These calculated values have been blurred a little, so none is exact.

For S for Si in plane 1 (site 2, with 2 Ti and 3 Si as neighbours) at a contact of amorphous Ti0.50Si0.50 on Si, sample 13, the electron Schottky barrier shift ΔφBn expected from approximate r2SCAN (VASP, unrelaxed) is about -0.22 eV.
Checked the approximate r2SCAN+rVV10 with HSE06 band edges valence band step from ZrNBr to WS2 for a ZrNBr/WS2 van der Waals heterostructure (remark: this method failed a lab check: barrier for holes) and got 1.14 eV.
For Lu2WO6(100) with a Hf3Ge(100) overlayer (remark: this method failed a lab check: a barrier's change between two metals on one substrate), the p-type barrier height expected from approximate r2SCAN+rVV10 with HSE06 band edges is about 4.0 eV.
For the upper bound on the 3D migration barrier of migration of the Br interstitial in rhombohedral YOF (-1 charge state) (remark: In r2SCAN a form with the displaced host atom further from the guest, or the host further rearranged, lies up to 0.3 eV below the lowest compact form), approximate DFT (r2SCAN) yields 2.6 eV.
Entry for the Ge/Si(110) heterojunction with Cu incorporated interstitially at the interface (areal density 1.59 × 10¹⁴ cm⁻²) (remark: another sort of site lies lower): approximate DFT (r2SCAN) energy of segregation from the germanium interior to the interface = about -0.38 eV.
Approximate DFT (r2SCAN) puts the energy of segregation from the silicon interior to the interface for Pb in place of Ge or Si at the interface of Si0.75Ge0.25 on Si(110) (1.19×10¹⁴ per cm²) (remark: the alloy is an ordered stand-in) at about -0.02 eV.
According to approximate hybrid DFT (HSE06), the transition level (3+/0) above Ev for N on O's site next to interstitial F in monoclinic ZrO2 (P21/c) (remark: N_O–F_i(+3) can rearrange into a lower defect; the host may rearrange around N_O–F_i(+3); N_O–F_i(0) can rearrange into a lower defect; N_O–F_i can rearrange into a lower defect) equals about 1.51 eV.
For vacancy-mediated Sn diffusion on the La sublattice in hexagonal La2O3 (-2 charge state), the maximum E_saddle among steps that move the dopant expected from approximate DFT (r2SCAN) is about 1.4 eV.
